Surrogate-model predictions

| Formula | Theory | Remark | W<sub>sep</sub> [J/m²] |
|---|---|---|---|
| Bi(01-12)/Ti(0001) stack | surrogate r²SCAN+rVV10 | - | 2.7 |
| TiAl<sub>3</sub>(112)/Li(100) stack | surrogate r²SCAN+rVV10 | - | 1.5 |
| Ta<sub>2</sub>N(10-10)/PrHg(111) stack | surrogate r²SCAN+rVV10 | - | 2.7 |
| Tm(0001)/TiO<sub>2</sub>(101) (I4<sub>1</sub>/amd) stack | surrogate r²SCAN+rVV10 | this method failed a lab check: work of separation | 3.1 |
| ThGe(100)/ThSiO<sub>4</sub>(110) stack | surrogate r²SCAN+rVV10 | this method failed a lab check: work of separation | 1.2 |
| RuAl(110)/Ni<sub>3</sub>P(110) stack | surrogate r²SCAN+rVV10 | - | 3.5 |
| Rb<sub>2</sub>PbCl<sub>6</sub>(110)/ScAlO<sub>3</sub>(001) stack | surrogate r²SCAN+rVV10 | - | 0.6 |
| Zr<sub>5</sub>Te<sub>6</sub>(11-20)/RbDyS<sub>2</sub>(0001) stack | surrogate r²SCAN+rVV10 | this method failed a lab check: work of separation | 0.3 |
| Ti<sub>4</sub>O<sub>5</sub>(100)/BiSe<sub>2</sub>(10-1) stack | surrogate r²SCAN+rVV10 | this method failed a lab check: work of separation | 2.3 |
| Cmcm V2B3(010) on Pm-3m TmTl(110) | surrogate r²SCAN+rVV10 | - | 3.1 |
| Ni<sub>2</sub>Si(101)/Sn<sub>2</sub>S<sub>3</sub>(001) stack | surrogate r²SCAN+rVV10 | this method failed a lab check: work of separation | 1.6 |
| hexagonal Co(0001)/BiSe<sub>2</sub>(100) stack | surrogate r²SCAN+rVV10 | this method failed a lab check: work of separation | 2.3 |
| ZnP<sub>2</sub>(001)/KAlF<sub>4</sub>(001) stack | surrogate r²SCAN+rVV10 | - | 0.2 |
| hexagonal Co(10-10)/Zr(0001) stack | surrogate r²SCAN+rVV10 | - | 4.5 |
| FeB(001)/IrP<sub>3</sub>(100) stack | surrogate r²SCAN+rVV10 | this method failed a lab check: work of separation | 2.7 |
| Ba<sub>3</sub>P<sub>2</sub>O<sub>8</sub>(0001)/Mg<sub>2</sub>PN<sub>3</sub>(100) stack | surrogate r²SCAN+rVV10 | - | 0.8 |